Properties predicted by machine learning

a Mg(0001) coating on cubic perovskite-structured KTaO3(110) was studied in ML-r2SCAN+rVV10 with HSE06 band edges, where its Schottky barrier to the conduction band equals -0.61 eV.
a CuPd(110) coating on scheelite-structured CaMoO4(112) was studied in ML-r2SCAN+rVV10 with HSE06 band edges, where its Schottky barrier to the conduction band equals 1.00 eV.